Estimates for ideal, clean interfaces

{"compound": "FePt(001) (P4/mmm)/Ru2Si(001) (Pnma) stack", "method": "surrogate r²SCAN+rVV10", "work of interfacial separation [J m⁻²]": 4.41}